ML estimates for materials that may not exist.

With ML-r2SCAN, we obtain for the (110) Mg6Pd surface (Cmcm) an electron work function of 3.63 eV.
With ML-r2SCAN, we obtain for the (100) surface of La3Ru2Ca4 (C2/m) an electron work function of 2.67 eV.
Calculations on the (20-1) surface of Y5Pt2 (C2/c) with ML-r2SCAN yield an electron work function of 3.16 eV.
Calculations on the (103) surface of YPt2Sn2 (P4/nmm) with ML-r²SCAN+rVV10 yield an electron work function of 4.30 eV.
Calculations on the (20-25) Os4Cu surface (R-3m) with ML-r2SCAN yield an electron work function of 5.02 eV.
Calculations on the (110) surface of Fe2TiAs (Fm-3m) with ML-r2SCAN yield an electron work function of 4.26 eV.
Calculations on the (0001) VNb6S3 surface (P6_3/mmc) with ML-r2SCAN yield an electron work function of 4.50 eV.
With ML-r2SCAN, we obtain for the (10-17) Cd7Sn2 surface (R-3m) an electron work function of 4.03 eV.